{"formula": "GeSn4H8Br2O4", "sg": "C2/m, no. 12", "xc": "ML-HSE06 hybrid DFT", "estimated band gap [eV]": 2.9}
{"formula": "CoTaNa2AsN", "sg": "P42/mmc, no. 131", "xc": "ML-HSE06 hybrid DFT", "estimated band gap [eV]": 0.1}
{"formula": "C11H20AuBrN4O", "sg": "P-1, no. 2", "xc": "ML-HSE06 hybrid DFT", "estimated band gap [eV]": 4.6}
{"formula": "Ag3Sc3Ce2Cl10F4", "sg": "P4/mmm, no. 123", "xc": "ML-HSE06 hybrid DFT", "estimated band gap [eV]": 2.1}